Estimates for ideal, clean interfaces

compound & method & remark & work of separation [J/m²] \\
\hline
film of rhombohedral Pt$_3$Te$_4$(0001) on cubic AuZn(110) & ML-predicted r²SCAN+rVV10 & - & 0.91 \\
film of tetragonal Pt$_3$Ge(112) on tetragonal FePt(100) & ML-predicted r²SCAN+rVV10 & - & 3.9 \\
interface between Fe(110) and Mo-ended Mo$_2$B(001) (CuAl2 type) & ML-predicted r²SCAN+rVV10 & this method has passed no lab check, and failed one on pairs that react & 5.01 \\
film of hexagonal WC(10$\bar{1}$1) on tetragonal AgAlS$_2$(110) & ML-predicted r²SCAN+rVV10 & this method failed a lab check: work of separation & 2.09 \\
film of MgCu2-type YNi$_2$(100) on hexagonal Ti(0001) & ML-predicted r²SCAN+rVV10 & - & 3.94 \\
film of cubic Pd$_{13}$Te$_3$(111) on tetragonal WSi$_2$(110) & ML-predicted r²SCAN+rVV10 & - & 3.57 \\
film of hexagonal Sr(10$\bar{1}$1) on tetragonal PaAs$_2$(001) & ML-predicted r²SCAN+rVV10 & - & 1.39 \\
film of body-centered cubic Mo(110) on cubic Co$_2$MnSi(111) & ML-predicted r²SCAN+rVV10 & - & 4.82 \\
film of spinel MgSc$_2$S$_4$(110) on orthorhombic Sr$_2$SnS$_4$(100) & ML-predicted r²SCAN+rVV10 & - & 1.15 \\
interface between Ti(0001) and BaO(110) (rock salt type) & ML-predicted r²SCAN+rVV10 & this method failed a lab check: a work of adhesion's change between two substrates & 2.11 \\
film of monoclinic ScNbO$_4$(110) on rhombohedral RbLuSe$_2$(10$\bar{1}$4) & ML-predicted r²SCAN+rVV10 & - & 0.64 \\
film of cubic Ge(110) on cubic Na$_2$S(110) & ML-predicted r²SCAN+rVV10 & - & 0.84 \\
film of hexagonal NbB$_2$(11$\bar{2}$0) on wurtzite-derived Zn$_2$PN$_3$(100) & ML-predicted r²SCAN+rVV10 & this method failed a lab check: work of separation & 1.59 \\
film of B2 TbZn(100) on t-ZrO$_2$(001) & ML-predicted r²SCAN+rVV10 & this method failed a lab check: work of separation & 2.69 \\
film of L12 Ni$_3$Si(100) on cubic C(110) & ML-predicted r²SCAN+rVV10 & this method failed a lab check: work of separation & 5.1 \\
film of L12 ThRh$_3$(110) on hexagonal AgCoO$_2$(10$\bar{1}$0) & ML-predicted r²SCAN+rVV10 & this method failed a lab check: work of separation & 2.56 \\